- amorphous Zn53Ge40Ga7 oxide: ML-r2SCAN+rVV10 (remark: a learned potential made the glass) density 4.99 g/cm³
- Sb<sub>2</sub>Te<sub>6</sub>As<sub>4</sub>S<sub>3</sub> (C2/m, No. 12), (31-1) surface: ML-r2SCAN+rVV10 ionization potential 5.03 eV
- La12SiO20 (I23): ML-r²SCAN (remark: without LO-TO splitting) top optical phonon 780 cm⁻¹
- 1L-α-In<sub>2</sub>Se<sub>3</sub> (octahedral In down) supported on NiSi<sub>2</sub>(110): ML-r2SCAN+rVV10 with HSE06 band edges (remark: this method failed a lab check) electron barrier -0.37 eV
- CsK<sub>3</sub>Li<sub>6</sub>V<sub>2</sub>O<sub>8</sub> (Ibam, No. 72): ML-HSE predicted band gap 3.07 eV
- 1L-GeSe supported on PdBi<sub>2</sub>: ML-r2SCAN+rVV10 with HSE06 band edges (remark: this method failed a lab check) electron barrier 0.73 eV
- KNbO3/SrZr0.75Hf0.25O3 on SrTiO3(001): an ML model of a dielectric-dependent hybrid+SOC (remark: this method failed a lab check) electron barrier from the first layer into the second 2.72 eV
- W/Al-doped TiO<sub>2</sub> glass (11 cation % W and 8 cation % Al): ML-r²SCAN (remark: a learned potential made the glass) static dielectric constant 25.7
- amorphous Al59Fe31Hf10 oxide: ML-r²SCAN (remark: a learned potential made the glass) static dielectric constant 11.6
- PuCuO<sub>2</sub> (P2<sub>1</sub>/m, No. 11): ML-r2SCAN+U shear modulus 32.6 GPa
- Sr<sub>4</sub>HfTiO<sub>8</sub> (C2/m, No. 12), (001) surface: ML-r²SCAN ionization potential 4.07 eV
- K(110)/fluorite-type CaF<sub>2</sub>(110): ML-r2SCAN+rVV10 (remark: this method failed a lab check) work of separation 0.34 J/m²
- Cu (copper) (Fm-3m, No. 225), single barium impurity atom: ML-r²SCAN heat of solution from its element 4.31 eV
- MgZn<sub>3</sub>S<sub>4</sub> (I-42m, No. 121), substitutional N on the S site: ML-r2SCAN with HSE06 band edges (remark: further charges may be stable) transition level above valence band (0/-1) 0.69 eV
- Ba16Nb5Sn2Sb5 (P-62m): ML-r2SCAN+rVV10 bulk modulus 28.7 GPa
- K<sub>3</sub>RbTiPbO<sub>6</sub> (C2/c, No. 15): ML-HSE predicted band gap 3.34 eV
- CuSn<sub>12</sub>Zn<sub>24</sub> (R-3, No. 148): ML-r2SCAN+rVV10 bulk modulus 68 GPa
- Ge<sub>2</sub>Zn<sub>3</sub>As (R-3m, No. 166): ML-HSE predicted band gap 0.00 eV
- CaNbO<sub>3</sub> (Pm-3m, No. 221), (111) surface: an ML model of the study of adsorption in HSE06 (starting from r2SCAN's structures) adsorption energy of HCOO by HSE06 -3.47 eV
- Tl<sub>2</sub>PdBr<sub>6</sub> (P2<sub>1</sub>/c, No. 14): ML-r2SCAN+rVV10 hole mass 2.18 m_e
- Hf<sub>5</sub>Ti<sub>12</sub>Cr<sub>8</sub>In<sub>5</sub> (P3m1, No. 156): ML-r²SCAN plasma frequency 1.54 eV
- SrB2S4 (Cc): ML-r²SCAN (remark: without LO-TO splitting) top optical phonon 889 cm⁻¹
- antiperovskite Sc<sub>3</sub>TlC, (100) surface: ML-RPBE adsorption energy of OH by RPBE -2.26 eV
- RbP3O8 (P-3), (11-20) surface, from the bulk band edges: ML-r2SCAN+rVV10 ionization potential 8.80 eV